These calculated values have been blurred a little, so none is exact.

For an aluminum–oxygen divacancy (VAl–VO) in theta-Al2O3, we find the approximate HSE06 transition level above valence band (-1/-2) to be about 5.3 eV.
The predicted hole barrier from the lower sheet into the upper for GaGeTe on ZrNCl (remark: this method failed a lab check: barrier for holes), using approximate r2SCAN+rVV10 with HSE06 band edges, is -2.0 eV.
At the approximate r2SCAN with HSE06 band edges level, the hole barrier for a VIr3 contact to BeTe (001) (remark: this method failed its lab check) is about 0.61 eV.
In the approximate r2SCAN description of the complex formed by Mg substituting for Ga and a Ga vacancy (MgGa–VGa) in GaN (remark: Mg_Ga–v_Ga can rearrange into a lower defect), the binding energy (positive if they attract) (Mg_Ga(-1) + v_Ga(-1) → Mg_Ga–v_Ga(-2)) is about -0.15 eV.
The approximate r2SCAN+rVV10 with HSE06 band edges hole barrier from the lower sheet into the upper for HfSe3/BiITe bilayer (remark: this method failed a lab check: barrier for holes) is about -0.03 eV.
For a tetragonal WSi2 (001)/cubic BaTe (100) junction (remark: this method failed a lab check: work of separation), the approximate r2SCAN+rVV10 work of separation is about 0.9 J/m².
Approximate r2SCAN segregation energy per defect for the Σ3 twist (110) copper grain boundary with a single Cu vacancy at the expanded site: -0.24 eV.
For the metastable transition level above valence band (-1/-2) of the complex formed by antisite Si on the N sublattice and Ti substituting for Si (SiN–TiSi) in β-N4Si3 (P63/m), approximate HSE06 yields about 3.85 eV.
System: the complex formed by F substituting for O and the O self-interstitial (F_O–O_i) in cubic O3Y2 (remark: the host may rearrange around F_O–O_i(+2)); functional: approximate PBE0; binding energy (positive if they attract) (F_O(+1) + O_i(+1) → F_O–O_i(+2)): -0.41 eV.
Approximate r2SCAN segregation energy (from the interior of Si) for a substitutional S impurity (Ge or Si site) at the Ge-on-Si(110) interface (incorporated dose: 1.59x10^14 at/cm2): -0.08 eV.
